Surrogate-model predictions

1. P-6m2 MoC(10-11) on Pbcn MgNb2O6(100): surrogate r²SCAN+rVV10 (remark: this method failed a lab check: work of separation) work of separation 1.47 J/m²